Predictions of a model fitted to DFT for materials that may not exist (not first-principles results)

formula & space group & system & functional & result \\
\hline
Zr2Se5S & Pm & at 300 K & ML-r2SCAN+rVV10 & isotopically pure κ_ph 5 W m⁻¹ K⁻¹ \\
triclinic Ca2Ta2O7 (calcium pyrotantalate) & P-1 & temperature: 300 K & ML-DFT-r2SCAN & isotopically pure κ_ph 2.6 W m⁻¹ K⁻¹ \\
AsO(PO4) & P3m1 & at 300 K & ML-DFT-r2SCAN & isotopically pure κ_ph 10 W m⁻¹ K⁻¹ \\
monoclinic MgGaAt5 & C2/m & temperature: 300 & ML-r2SCAN+rVV10 & direction-averaged phonon thermal conductivity of the isotopically pure crystal at room temperature from the Boltzmann transport equation with r2SCAN 0.5 W m⁻¹ K⁻¹ \\
orthorhombic KBaLaUO7 & Imma & temperature: 300 & ML-DFT-r2SCAN & direction-averaged phonon thermal conductivity of the isotopically pure crystal at room temperature from the Boltzmann transport equation with r2SCAN 1.5 W m⁻¹ K⁻¹ \\
orthorhombic ScSeO4 & Pbcn & temperature: 300 K & ML-r2SCAN+U & isotopically pure κ_ph 3 W m⁻¹ K⁻¹ \\
C4H4BaO6 & P212121 & at 300 K & ML-DFT-r2SCAN & isotopically pure κ_ph 1.3 W m⁻¹ K⁻¹ \\
cubic Cs2BiPuO6 & Fm-3m & temperature: 300 K & ML-r2SCAN+U & isotopically pure κ_ph 3.1 W m⁻¹ K⁻¹ \\
triclinic Nb4BiSb3Se12O4 & P-1 & - & ML-DFT-r2SCAN & direction-averaged phonon thermal conductivity of the isotopically pure crystal at room temperature from the Boltzmann transport equation with r2SCAN 1.8 W m⁻¹ K⁻¹ \\
monoclinic Nd2O3 (neodymium oxide) & C2/m & temperature: 300 K & ML-r2SCAN+U & isotopically pure κ_ph 3.1 W m⁻¹ K⁻¹ \\
triclinic Ca2CoAlO5 & P1 & temperature: 300 K & ML-r2SCAN+U & isotopically pure κ_ph 3.2 W m⁻¹ K⁻¹ \\
cubic GeSe (germanium selenide) & Fm-3m & - & ML-r2SCAN+rVV10 & direction-averaged phonon thermal conductivity of the isotopically pure crystal at room temperature from the Boltzmann transport equation with r2SCAN 4 W m⁻¹ K⁻¹ \\
KTb2CuS4 & Cmcm & at 300 K & ML-r2SCAN+rVV10 & isotopically pure κ_ph 3.2 W m⁻¹ K⁻¹ \\
tetragonal Fe4SiSnS8 & P-42m & - & ML-r2SCAN+rVV10 & direction-averaged phonon thermal conductivity of the isotopically pure crystal at room temperature from the Boltzmann transport equation with r2SCAN 5 W m⁻¹ K⁻¹ \\
Ga4SbP3 & P-43m & at 300 K & ML-r2SCAN+rVV10 & isotopically pure κ_ph 39 W m⁻¹ K⁻¹ \\
monoclinic KCaAmRhN4F16 & P2/m & temperature: 300 K & ML-r2SCAN+U & isotopically pure κ_ph 0.7 W m⁻¹ K⁻¹ \\
tetragonal RbYBeZn3Te6 & I-4m2 & temperature: 300 K & ML-r2SCAN+rVV10 & isotopically pure κ_ph 1.1 W m⁻¹ K⁻¹ \\
orthorhombic Y2Be2O5 & Pnma & temperature: 300 K & ML-DFT-r2SCAN & isotopically pure κ_ph 6 W m⁻¹ K⁻¹ \\
tetragonal Sr2CuO2(CO3) & I-42m & - & ML-DFT-r2SCAN & direction-averaged phonon thermal conductivity of the isotopically pure crystal at room temperature from the Boltzmann transport equation with r2SCAN 2.2 W m⁻¹ K⁻¹ \\
tetragonal Ba3Sr2S4O & P-4m2 & temperature: 300 K & ML-DFT-r2SCAN & isotopically pure κ_ph 2.5 W m⁻¹ K⁻¹ \\
rhombohedral GeMnO3 & R-3 & temperature: 300 K & ML-r2SCAN+U & isotopically pure κ_ph 11 W m⁻¹ K⁻¹ \\
orthorhombic CsTbMo2O8 & Pccm & temperature: 300 K & ML-DFT-r2SCAN & isotopically pure κ_ph 1.3 W m⁻¹ K⁻¹ \\
orthorhombic K5NiO2I2 & Pbam & temperature: 300 K & ML-r2SCAN+rVV10 & isotopically pure κ_ph 0.9 W m⁻¹ K⁻¹ \\
Zn3CdAs8 & C222 & temperature: 300 & ML-r2SCAN+rVV10 & direction-averaged phonon thermal conductivity of the isotopically pure crystal at room temperature from the Boltzmann transport equation with r2SCAN 4 W m⁻¹ K⁻¹ \\
SrLaZnSbO6 & Pc & at 300 K & ML-DFT-r2SCAN & isotopically pure κ_ph 2.8 W m⁻¹ K⁻¹ \\
orthorhombic C5H5Cl2N3 & Iba2 & temperature: 300 K & ML-r2SCAN+rVV10 & isotopically pure κ_ph 1.7 W m⁻¹ K⁻¹ \\
orthorhombic MgSe (magnesium selenide) & Cmcm & temperature: 300 & ML-DFT-r2SCAN & direction-averaged phonon thermal conductivity of the isotopically pure crystal at room temperature from the Boltzmann transport equation with r2SCAN 4 W m⁻¹ K⁻¹ \\
rhombohedral MgGaZrN3 & R3m & temperature: 300 K & ML-DFT-r2SCAN & isotopically pure κ_ph 27 W m⁻¹ K⁻¹ \\
cubic Y3Au3Sb4 & I-43d & temperature: 300 K & ML-DFT-r2SCAN & isotopically pure κ_ph 1.4 W m⁻¹ K⁻¹ \\
monoclinic Be19B2C9 & P2_1/c & - & ML-DFT-r2SCAN & direction-averaged phonon thermal conductivity of the isotopically pure crystal at room temperature from the Boltzmann transport equation with r2SCAN 30 W m⁻¹ K⁻¹ \\
triclinic Cs2AlTiO3N & P-1 & temperature: 300 & ML-DFT-r2SCAN & direction-averaged phonon thermal conductivity of the isotopically pure crystal at room temperature from the Boltzmann transport equation with r2SCAN 1.7 W m⁻¹ K⁻¹ \\
K2Cd2Te2Se & C2/m & at 300 K & ML-r2SCAN+rVV10 & isotopically pure κ_ph 0.7 W m⁻¹ K⁻¹ \\